Surrogate-model predictions

ML-estimated HSE06 gives interstitial Cu next to interstitial O in corundum (Al2O3) a binding energy of the pair in charge state +2 of 0.39 eV.

surrogate HSE06 predicts that Si on Ga's site next to interstitial Cl in alpha-GaN has a pair binding energy at total charge +1 of 0.21 eV.

ML-estimated HSE06 gives a Ni atom occupying an Al site beside a Ca_Al substitution in wurtzite AlN an energy released by the reaction Ca_Al(+1) + Ni_Al(0) → Ca_Al–Ni_Al(+1) of 0.63 eV.

ML-HSE06 gives a complex of the Zr_Ga substitutional defect and one C atom in an interstitial position at nearest-neighbour separation in β-Ga2O3 in C2/m a stabilization energy of the pair in Zr_Ga(+1) + C_i(+1) → Zr_Ga–C_i(+2) of -0.46 eV.

estimated HSE06 gives an extra H atom between lattice sites next to Zn substituting for B in zinc-blende BAs a binding energy (positive if they attract) (between neutral defects) of 1.8 eV.

ML-estimated HSE06 predicts that a complex of Al substituting for C and a Cr atom at an interstitial site in diamond (C) has a binding energy of the +1 complex of 3.31 eV.

ML-estimated HSE06 predicts that a complex of Sc occupying one Hf site and P substituting for Hf at nearest-neighbour separation in monoclinic HfO2 has a binding energy of the pair in charge state -4 of -0.38 eV.

estimated HSE06 gives Ba on Ti's site next to P on Sr's site in tetragonal SrTiO3 in I4/mcm an energy lowering upon pairing, Ba_Ti(-2) + P_Sr(+3) → Ba_Ti–P_Sr(+1) of 1.1 eV.

ML-HSE06 predicts that substitutional W on the Ce site adjacent to the Ta_Ce substitutional defect in ceria (CeO2) has a fixed-charge binding energy (q = 0) of 0.37 eV.

ML-predicted HSE06 gives interstitial iron beside a C_i interstitial in 4H-SiC a binding energy (positive if they attract) (C_i(0) + Fe_i(0) → C_i–Fe_i(0)) of 2.1 eV.

estimated HSE06 predicts that O on Se's site next to S on Se's site in bulk 2H-WSe2 has a charge-neutral pair binding energy of 0.03 eV.

estimated HSE06 gives an extra, interstitial beryllium atom paired with interstitial potassium in zinc-blende GaAs in F-43m a binding energy, neutral complex from neutral partners of 0.32 eV.

surrogate HSE06 gives the first-neighbour pair formed by Si substituting for Ge and the Sc-on-Ge substitution in alpha-quartz GeO2 in P3121 a binding energy (positive if they attract) (Sc_Ge(-1) + Si_Ge(0) → Sc_Ge–Si_Ge(-1)) of 0.11 eV.

estimated hybrid DFT (HSE06) gives vanadium (V, which isn't a vacancy) on Si's site next to interstitial Fe in diamond cubic Si in Fd-3m a binding energy (neutral defects, positive = bound) of 0.78 eV.

ML-estimated HSE06 gives the As_O substitutional defect and Sr occupying one Si site side by side in sinoite (Si2N2O) a charge-conserving binding energy for As_O(0) + Sr_Si(-1) → As_O–Sr_Si(-1) of 1.91 eV.

ML-estimated HSE06 predicts that Sr at an In site paired with a K_i interstitial in bixbyite In2O3 has a complex binding energy with E_F at mid-gap of 0.54 eV.

ML-HSE06 predicts that B in place of one Zn atom next to Re replacing a Zn atom in zinc-blende ZnTe has a neutral complex dissociation energy of 0.99 eV.

ML-HSE06 gives titanium replacing an indium atom beside germanium at a zinc site in InGaZnO4 in P2/m (an ordered alloy) an energy gain upon Ge_Zn(+2) + Ti_In(+1) → Ge_Zn–Ti_In(+3) of -0.53 eV.

surrogate HSE06 predicts that a nearest-neighbor pair of a Li interstitial and an Al_Ga substitution in cubic GaP has a binding energy (positive if they attract) (Al_Ga(0) + Li_i(+1) → Al_Ga–Li_i(+1)) of -0.01 eV.

estimated HSE06 predicts that the P_Si-F_i complex in hafnon (HfSiO4) has a stabilization energy of the pair in P_Si(+1) + F_i(0) → P_Si–F_i(+1) of 0.04 eV.

ML-estimated HSE06 predicts that a complex of substitutional Al on the Zr sublattice and an extra, interstitial Co atom in Hf0.5Zr0.5O2 in hafnia's polar orthorhombic form, with Hf and Zr in alternate (001) planes has a binding energy when E_F lies at the conduction band's bottom of 0.33 eV.

ML-estimated HSE06 gives a complex of a Sn_Zr substitution and Ta replacing a Zr atom in monoclinic ZrO2 in P21/c a complex binding energy for total charge -1 of 0.47 eV.

ML-predicted HSE06 predicts that Ta on Be's site next to interstitial H in wurtzite BeO has a fixed-charge binding energy for Ta_Be(+1) + H_i(0) → Ta_Be–H_i(+1) of 2.38 eV.

ML-estimated HSE06 gives a lutetium atom occupying a tin site beside gallium at a tin site in cassiterite (SnO2) a binding energy with the Fermi level at mid-gap of -0.25 eV.

ML-HSE06 predicts that a vacancy left by a missing In atom with Cl on the P sublattice as its nearest neighbour in zinc-blende InP has a stabilization energy of the pair in Cl_P(+2) + v_In(-1) → Cl_P–v_In(+1) of 1.89 eV.

ML-estimated HSE06 gives a nearest-neighbor pair of a Ga_Y substitution and Cl replacing an O atom in bixbyite Y2O3 a binding energy (positive if they attract) (Cl_O(-1) + Ga_Y(-2) → Cl_O–Ga_Y(-3)) of 1.05 eV.

ML-HSE06 gives the nearest-neighbour configuration of a single Na interstitial and an extra O atom between lattice sites in alpha-quartz SiO2 in P3221 a binding energy when E_F lies at the valence band's top of -0.89 eV.

surrogate HSE06 predicts that the P_N-Ti_Si complex in beta-Si3N4 in P63/m has a charge-neutral pair binding energy of 0.15 eV.

estimated HSE06 predicts that Au on Si's site next to P on Si's site in zinc-blende SiGe in F-43m (an ordered alloy) has a complex binding energy, Au_Si(0) + P_Si(+1) → Au_Si–P_Si(+1) of 0.14 eV.

ML-predicted HSE06 gives hafnium substituting for aluminum beside iron substituting for lanthanum in rhombohedral LaAlO3 a binding energy (attraction positive) for Fe_La(-1) + Hf_Al(+1) → Fe_La–Hf_Al(0) of 0.54 eV.

estimated HSE06 gives the O monovacancy paired with As at a site normally held by O at nearest-neighbour distance in rutile TiO2 in P42/mnm a binding energy (positive if they attract) (As_O(+3) + v_O(+2) → As_O–v_O(+5)) of 0.5 eV.

ML-predicted HSE06 predicts that an extra Ni atom between lattice sites as a nearest neighbour of an extra O atom between lattice sites in 2H-WS2 has a binding energy (positive if they attract) (Ni_i(0) + O_i(-2) → Ni_i–O_i(-2)) of 0.39 eV.